Machine-learning estimates for materials that may not exist:

We ran ML-r2SCAN+rVV10 on a tetragonal CdSnAs2(100)/body-centered cubic V(110) junction, fit 2 (remark: this method failed a lab check) and found that its work of separation is 2.88 J/m².